Estimated by a model fitted to DFT

{"formula": "β-Ga₂O₃", "sg": "C2/m", "case": "substitutional Zr on the Ga site paired with substitutional Zr on the Ga site (ZrGa–ZrGa)", "xc": "ML-estimated HSE06", "pair binding energy for neutral defects (positive = bound) [eV]": -0.31}
{"formula": "ZnO", "case": "Li in an interstitial position paired with substitutional Y on the Zn site (Liᵢ–Y_Zn)", "xc": "ML-estimated HSE06", "pair binding energy for Fermi level at the valence band maximum (positive = bound) [eV]": -0.39}
{"formula": "rhombohedral LaAlO3", "sg": "R-3c", "case": "Cu on Al's site next to interstitial Ni", "xc": "estimated HSE06", "pair binding energy for neutral defects (positive = bound) [eV]": 3.47}
{"formula": "sinoite (Si₂N₂O)", "case": "substitutional Sc on the Si site paired with substitutional Ag on the Si site (ScSi–AgSi)", "xc": "estimated HSE06", "pair binding energy for Fermi level at the valence band maximum (positive = bound) [eV]": 0.68}
{"formula": "m-HfO₂", "case": "substitutional Si on the Hf site paired with an O antisite on the Hf site (SiHf–OHf)", "xc": "surrogate HSE06", "pair binding energy for O_Hf⁻⁴ + Si_Hf⁻¹ ⇌ (O_Hf–Si_Hf)⁻⁵ (positive = bound) [eV]": 0.48}
{"formula": "anatase (TiO₂)", "case": "Ni in an interstitial position paired with F in an interstitial position (Niᵢ–Fᵢ)", "xc": "ML-estimated HSE06", "pair binding energy for neutral defects (positive = bound) [eV]": 2.47}
{"formula": "CuAu-type InGaAs₂", "case": "substitutional Ta on the In site paired with substitutional F on the As site (TaIn–FAs), long-range-ordered alloy", "xc": "ML-predicted HSE06", "pair binding energy for F_As⁰ + Ta_In⁺¹ ⇌ (F_As–Ta_In)⁺¹ (positive = bound) [eV]": 0.68}
{"formula": "wurtzite GaN", "sg": "P63mc", "case": "O on N's site next to interstitial Be", "xc": "estimated HSE06", "pair binding energy for Fermi level at the conduction band minimum (positive = bound) [eV]": 0.04}
{"formula": "4H-SiC", "sg": "P6₃mc", "case": "Cr in an interstitial position paired with substitutional Cl on the C site (Crᵢ–Cl_C)", "xc": "ML-HSE06", "pair binding energy for Cl_C⁺¹ + Crᵢ⁰ ⇌ (Cl_C–Crᵢ)⁺¹ (positive = bound) [eV]": 1.51}
{"formula": "θ-Al2O3", "sg": "C2/m", "case": "Al on O's site next to interstitial C", "xc": "estimated HSE06", "pair binding energy for Al_O⁺⁵ + Cᵢ⁺¹ ⇌ (Al_O–Cᵢ)⁺⁶ (positive = bound) [eV]": -0.38}
{"formula": "m-ZrO₂", "case": "Cu in an interstitial position paired with substitutional F on the O site (Cuᵢ–F_O)", "xc": "surrogate HSE06", "pair binding energy for F_O⁺¹ + Cuᵢ⁺² ⇌ (F_O–Cuᵢ)⁺³ (positive = bound) [eV]": -0.35}
{"formula": "2H-WSe₂", "case": "Fe in an interstitial position paired with Be in an interstitial position (Feᵢ–Beᵢ)", "xc": "ML-HSE06", "pair binding energy for Fermi level in the middle of the gap (positive = bound) [eV]": -0.11}
{"formula": "InGaZnO₄", "sg": "P2/m", "case": "substitutional Sn on the Ga site paired with substitutional La on the In site (SnGa–LaIn), long-range-ordered alloy", "xc": "surrogate HSE06", "pair binding energy for Fermi level in the middle of the gap (positive = bound) [eV]": 0.02}
{"formula": "bixbyite In2O3", "sg": "Ia-3", "case": "Ge on In's site next to P on O's site", "xc": "ML-estimated HSE06", "pair binding energy for Fermi level at the conduction band minimum (positive = bound) [eV]": 1.1}
{"formula": "zinc-blende SiGe", "sg": "F-43m", "case": "C on Si's site next to Mg on Si's site, an ordered alloy", "xc": "ML-estimated HSE06", "pair binding energy for neutral defects (positive = bound) [eV]": 0.35}
{"formula": "AlN", "case": "Cr in an interstitial position paired with substitutional Zr on the Al site (Crᵢ–Zr_Al)", "xc": "estimated HSE06", "pair binding energy for Zr_Al⁺¹ + Crᵢ⁰ ⇌ (Zr_Al–Crᵢ)⁺¹ (positive = bound) [eV]": 0.85}
{"formula": "2H-MoS2", "sg": "P63/mmc", "case": "La on Mo's site next to P on S's site", "xc": "ML-HSE06", "pair binding energy for La_Mo⁰ + P_S⁻¹ ⇌ (La_Mo–P_S)⁻¹ (positive = bound) [eV]": 0.35}
{"formula": "quartz (SiO₂)", "sg": "P3₂21", "case": "substitutional S on the O site paired with substitutional P on the Si site (SO–PSi)", "xc": "ML-estimated HSE06", "pair binding energy for P_Si⁺¹ + S_O⁰ ⇌ (P_Si–S_O)⁺¹ (positive = bound) [eV]": 0.24}
{"formula": "cubic diamond (C)", "case": "N in an interstitial position paired with a native C interstitial (Nᵢ–Cᵢ)", "xc": "ML-HSE06", "pair binding energy for Fermi level at the valence band maximum (positive = bound) [eV]": 3.96}
{"formula": "Ge", "case": "F in an interstitial position paired with a substitutional Cl dopant (Fᵢ–Cl_Ge)", "xc": "surrogate HSE06", "pair binding energy for neutral defects (positive = bound) [eV]": 1.7}
{"formula": "C-type Y₂O₃", "case": "substitutional Hf on the Y site paired with substitutional Cd on the Y site (HfY–CdY)", "xc": "surrogate HSE06", "pair binding energy for Cd_Y⁻¹ + Hf_Y⁺¹ ⇌ (Cd_Y–Hf_Y)⁰ (positive = bound) [eV]": 0.45}
{"formula": "rutile GeO2", "sg": "P42/mnm", "case": "Mn on Ge's site next to Sn on Ge's site", "xc": "estimated HSE06", "pair binding energy for Mn_Ge⁺² + Sn_Ge⁰ ⇌ (Mn_Ge–Sn_Ge)⁺² (positive = bound) [eV]": 0.07}
{"formula": "Si", "case": "K in an interstitial position paired with a substitutional Bi dopant (Kᵢ–Bi_Si)", "xc": "surrogate HSE06", "pair binding energy for Bi_Si⁺¹ + Kᵢ⁺¹ ⇌ (Bi_Si–Kᵢ)⁺² (positive = bound) [eV]": -0.32}
{"formula": "zinc-blende InP", "sg": "F-43m", "case": "La on In's site next to interstitial H", "xc": "surrogate HSE06", "pair binding energy for Fermi level in the middle of the gap (positive = bound) [eV]": 0.27}
{"formula": "h-BN", "sg": "P6₃/mmc", "case": "substitutional Nb on the B site paired with substitutional Hf on the B site (NbB–HfB)", "xc": "ML-estimated HSE06", "pair binding energy for Fermi level at the conduction band minimum (positive = bound) [eV]": 1.14}
{"formula": "GaP", "case": "substitutional Sc on the Ga site paired with substitutional In on the Ga site (ScGa–InGa)", "xc": "estimated HSE06", "pair binding energy for Fermi level at the conduction band minimum (positive = bound) [eV]": 0.01}
{"formula": "ZnSe", "case": "O in an interstitial position paired with Li in an interstitial position (Oᵢ–Liᵢ)", "xc": "ML-HSE06", "pair binding energy for Fermi level in the middle of the gap (positive = bound) [eV]": 0.29}
{"formula": "fluorite CaF₂", "case": "Cu in an interstitial position paired with substitutional Zn on the Ca site (Cuᵢ–Zn_Ca)", "xc": "estimated HSE06", "pair binding energy for Zn_Ca⁰ + Cuᵢ⁺¹ ⇌ (Zn_Ca–Cuᵢ)⁺¹ (positive = bound) [eV]": 0.72}
{"formula": "HfZrO₄", "sg": "Pc", "case": "substitutional Zn on the Hf site paired with substitutional W on the Hf site (ZnHf–WHf), long-range-ordered alloy", "xc": "ML-HSE06", "pair binding energy for W_Hf⁻¹ + Zn_Hf⁻² ⇌ (W_Hf–Zn_Hf)⁻³ (positive = bound) [eV]": -0.1}
{"formula": "beta-Si3N4", "sg": "P63/m", "case": "Ba on Si's site next to Ta on Si's site", "xc": "surrogate HSE06", "pair binding energy for Fermi level at the conduction band minimum (positive = bound) [eV]": -0.77}
{"formula": "MgO", "case": "substitutional As on the O site paired with substitutional As on the Mg site (AsO–AsMg)", "xc": "surrogate HSE06", "pair binding energy for neutral defects (positive = bound) [eV]": 3.93}
{"formula": "rutile SnO₂", "case": "substitutional Mg on the Sn site paired with substitutional Ca on the Sn site (MgSn–CaSn)", "xc": "ML-estimated HSE06", "pair binding energy for Ca_Sn⁰ + Mg_Sn⁺¹ ⇌ (Ca_Sn–Mg_Sn)⁺¹ (positive = bound) [eV]": 1.64}